# Approximate values from a learned model for materials that may not exist (not calculations)

Task: estimate the ML-r²SCAN result for Ca<sub>3</sub>LuTi<sub>4</sub>N<sub>8</sub> (P2<sub>1</sub>/m).
Answer: G-modulus 134 GPa